We used a machine-learned model to estimate what the named method would give for every value below; these are not calculations or measurements. Some random noise has been added.

The surrogate r2SCAN+rVV10 data give the impurity-modified work of separation for the Re(0001)/TaN-ended ε-TaN-type TaN(11-21) interface with 6.7 atoms of C per square nanometre (remark: this method has passed no lab check, and failed one on pairs that react) as 3.4 J/m2.
We consider an extra Zn atom between lattice sites at the buried interface of Ti2Ga3-covered Si(111) (remark: an idealized interface), for which the surrogate r2SCAN interfacial dopant segregation energy is -2.92 eV.
For the Zn(0001)/Ta2C(01-12) (anti-CdI2 structure) stack with 8.8 O atoms per square nanometre between the layers (remark: not checked against measurements), the surrogate r2SCAN film-substrate work of separation (including relaxation, with the impurity remaining on the surface where it is more stable) is about 0.30 J/m².
[surrogate r2SCAN] The relaxed interfacial work of separation for Ir(111) on CaSnO3(001) (orthorhombic perovskite structure) with B at 9.0 atoms per nm² between them (remark: not checked against measurements) is 2.8 J/m².
The pair stabilization energy (energy saved by combining two neutral defects into a neutral complex) that surrogate HSE06 assigns to the first-neighbour pair formed by substitutional H on the O site and Zr substituting for Al in Al2O3 (R-3c) is 3.3 eV.
What does surrogate HSE06 give for the pair binding energy of Na on a host lattice site with the Sr-on-Si substitution as its nearest neighbour in silicon (remark: all defects neutral)? about 2.62 eV.
Turning to one F atom in place of a host O atom and Sb occupying one Al site on neighbouring sites in θ-Al2O3, the surrogate HSE06 pairing energy (isolated neutral defects minus neutral pair, positive if bound) amounts to 0.9 eV.
The surrogate r2SCAN data give the solute segregation energy (energy with the dopant at its preferred interface site less that with it in the semiconductor) for interstitial S at the interface of V3Ge on SiGe(001) (remark: an idealized interface) as -2.44 eV.
The surrogate r2SCAN+rVV10 result for the work of separation (relaxed, with the impurity staying on whichever surface gives the lower energy) of the interface between NiAl(110) and rock salt-type NbN(001) containing S at a coverage of 1/2 ML (remark: this method has passed no lab check, and failed one on pairs that react) is about 2.02 J/m2.
Here the relaxed film-substrate work of separation for Pt(001) on HfSiO4(100) (zircon structure) with a sheet density of 1.2e15 S atoms per cm² trapped beneath the film (remark: this method failed a lab check: a work of adhesion's change between two substrates) is given by surrogate r2SCAN+rVV10 as about 0.7 J/m2.
